# Learned estimates of DFT results for known or invented materials

La3Sn7/diamond(001) by ML-r2SCAN => interface energy E_int 4.09 J/m^2
Zn2TiWO6 in R3, No. 146 by ML-r2SCAN+U and HSE06 => static relative permittivity 39.6
tetragonal TiAl3(101)/cubic C(110) interface by ML-r2SCAN+rVV10 (remark: this method failed a lab check) => work per unit area to separate the interface into two free surfaces 4.59 J/m^2
Li2Ti3Cu2AuIn3 in I-4m2, No. 119 by ML-HSEsol => predicted band gap 0.48 eV
ScPd3/Si(001) by ML-r2SCAN => interface energy E_int 0.07 J/m^2
amorphous Co-P (4 at.% P, balance Co) by ML-r2SCAN (remark: a learned potential made the glass) => dens. 8.75 g/cc
Sr4Sb2P3 in F-43m, No. 216 by ML-r2SCAN => G-modulus 17.7 GPa
amorphous bismuth silicon lanthanum oxide (Si/(Bi+Si+La) = 0.23, La/(Bi+Si+La) = 0.08) by ML-r2SCAN (remark: a learned potential made the glass) => static dielectric constant 21.4
AlIn2Ga6As9 in P4/n by ML-HSE06 => predicted band gap 1.13 eV
amorphous Al34Hf33Si33 oxynitride with 8% N by ML-r2SCAN+rVV10 (remark: a learned potential made the glass) => dens. 5.20 g/cc
TeCrO4 in P21/c, No. 14 by ML-r2SCAN+U => formation enthalpy -1.63 eV atom⁻¹
AgAlTeS in I212121, No. 24 by ML-r2SCAN+rVV10 => electron effective mass m* 0.212 m_0
Na7BiS2 in I41md, neutral S vacancy, S-rich by ML-r2SCAN+rVV10 => E_form 4.44 eV
Li6MgSe4 in P-42m, No. 111 by ML-r2SCAN => predicted band gap 3.57 eV
PdCa in Pm-3m, No. 221 by ML-revTPSS => formation enthalpy -0.66 eV atom⁻¹
ordered Sc2Se0.5S2.5 in C2/m, No. 12 by ML-r2SCAN => κ_L (avg., isotopically pure, 300 K, r2SCAN-BTE) 5.2 W/m·K
Nb4SeS3I12 in P-1, No. 2 by ML-HSE06 => predicted band gap 1.61 eV
amorphous yttrium zirconium hafnium oxide (Zr/(Y+Zr+Hf) = 0.28, Hf/(Y+Zr+Hf) = 0.14) by ML-r2SCAN (remark: a learned potential made the glass) => static dielectric constant 20.5
CaCo2Ir5 in Immm, No. 71 by ML-r2SCAN => formation enthalpy -0.08 eV atom⁻¹
Fr4MgAg2Po2Sb4 in P3 by ML-r2SCAN => G-modulus 6.2 GPa
Y4SiAsS2 in P2/m by ML-r2SCAN => resistivity ρ at 300 K 20.3 μΩ-cm
Be solute in Co at 750 K by ML-r2SCAN => segregation free energy at grain boundaries (ΔF_seg) -0.31 eV
Y7NbV8O32 in I-4, No. 82 by ML-HSE06 => predicted band gap 1.74 eV
CoAl on AlGaN2(10-10) by ML-r2SCAN with HSE06 band edges (remark: this method failed a lab check) => φ_Bn 1.74 eV